Co(0001) on CuAlO2(01−12) (delafossite structure) by ML-r2SCAN+rVV10 (remark: this method failed a lab check) → work of separation 1.45 J/m²
zinc (0001)–B-type pentoxide-type tantalum pentoxide (110) interface by ML-r2SCAN+rVV10 (remark: this method failed a lab check) → work of separation 0.70 J/m²
cobalt (0001)–Co2Si-type dinickel silicide (210) interface by ML-r2SCAN+rVV10 (remark: this method failed a lab check) → work of separation 4.08 J/m²
AgMg (110)–Mg-terminated cubic perovskite-type potassium magnesium fluoride (001) interface by ML-r2SCAN+rVV10 (remark: this method failed a lab check) → work of separation 0.55 J/m²
cobalt (0001)–anti-CdI2-type diniobium carbide (011̄1) interface by ML-r2SCAN+rVV10 (remark: this method failed a lab check) → work of separation 3.97 J/m²
iron (110)–rhombohedral perovskite-type lanthanum aluminate (101̄0) interface by ML-r2SCAN+rVV10 (remark: this method failed a lab check) → work of separation 1.45 J/m²
thallium (0001)–orthorhombic perovskite-type calcium titanate (100) interface by ML-r2SCAN+rVV10 (remark: this method failed a lab check) → work of separation 0.52 J/m²
Pb(111) on HfSi2(111) (C49 structure) by ML-r2SCAN+rVV10 (remark: this method failed a lab check) → work of separation 1.07 J/m²
CuPd (110)–anti-rutile-type dititanium nitride (110) interface by ML-r2SCAN+rVV10 (remark: this method failed a lab check) → work of separation 3.74 J/m²
AgMg (110)–rhombohedral trifluoride-type aluminum fluoride (112̄0) interface by ML-r2SCAN+rVV10 (remark: this method failed a lab check) → work of separation 0.48 J/m²
magnesium (0001)–rock salt-type vanadium carbide (110) interface by ML-r2SCAN+rVV10 (remark: this method failed a lab check) → work of separation 3.02 J/m²
niobium (110)–X1 oxyorthosilicate-type lanthanum oxyorthosilicate (100) interface by ML-r2SCAN+rVV10 (remark: this method failed a lab check) → work of separation 1.38 J/m²
sodium (110)–rhombohedral trifluoride-type aluminum fluoride (011̄2) interface by ML-r2SCAN+rVV10 (remark: this method failed a lab check) → work of separation 0.65 J/m²
palladium (111)–Si-terminated FeSi-type cobalt monosilicide (111) interface by ML-r2SCAN+rVV10 (remark: this method failed a lab check) → work of separation 3.86 J/m²
copper (111)–zirconia (1̄11) (baddeleyite type) interface by ML-r2SCAN+rVV10 (remark: this method failed a lab check) → work of separation 0.98 J/m²
tantalum (110)–W5Si3-type pentamolybdenum trisilicide (101) interface by ML-r2SCAN+rVV10 (remark: this method failed a lab check) → work of separation 4.90 J/m²
iron (110)–CuAl2-type dinickel boride (101) interface by ML-r2SCAN+rVV10 (remark: this method failed a lab check) → work of separation 4.68 J/m²
titanium (0001)–TiSi-terminated Mn5Si3-type pentatitanium trisilicide (101̄1) interface by ML-r2SCAN+rVV10 (remark: this method failed a lab check) → work of separation 4.04 J/m²
iridium (001)–Ru-terminated caesium chloride-type ruthenium monosilicide (111) interface by ML-r2SCAN+rVV10 (remark: this method failed a lab check) → work of separation 4.73 J/m²
tungsten (110)–B-terminated aluminium diboride-type vanadium diboride (0001) interface by ML-r2SCAN+rVV10 (remark: this method failed a lab check) → work of separation 5.74 J/m²
palladium (001)–germanium dioxide (100) (rutile type) interface by ML-r2SCAN+rVV10 (remark: this method failed a lab check) → work of separation 0.81 J/m²
copper (001)–rock salt-type zirconium carbide (110) interface by ML-r2SCAN+rVV10 (remark: this method failed a lab check) → work of separation 3.41 J/m²
zinc (0001)–B-terminated aluminium diboride-type titanium diboride (0001) interface by ML-r2SCAN+rVV10 (remark: this method failed a lab check) → work of separation 2.42 J/m²
CuZn(110) on TaSi2(10−11) (C40 structure) by ML-r2SCAN+rVV10 (remark: this method failed a lab check) → work of separation 2.82 J/m²